Estimates, from a fitted model

# ML-estimated atomic volume Ω [Å³]; ML-estimated heat of formation [eV atom⁻¹]
CoClO | 15.7, -1.01
H$_2$I$_2$MnO | 22, -0.92
Be2Sn7Cl6 | 27, -0.82
Hg$_7$H$_{12}$Cl$_2$ | 15.8, 0.02
HfH8Ga0.2S1.8O12 | 10.1, -1.61
Cs3PdBr5 | 40, -1.54
Fe$_{1.695}$Co$_{0.25}$P$_{0.0329}$O$_3$ | 10.1, -1.70
orthorhombic Ag$_3$Y$_2$CsS$_5$ (Cmcm) | 24, -1.39
Rb2KBaF6 | 21, -3.15
Ni2Os2O7 | 10.2, -1.18
InCdNaTe$_3$ | 33, -0.60
Fe$_3$AgRb$_2$I$_8$ | 37, -0.73
hafnium(III) chloride (HfCl$_3$) | 27, -1.96
ZnYb$_2$Te$_2$S$_2$O$_{14}$ | 13.8, -2.11
KRbAs2WO9 | 16.2, -1.92
BeHg$_2$Te$_3$ | 29, -0.24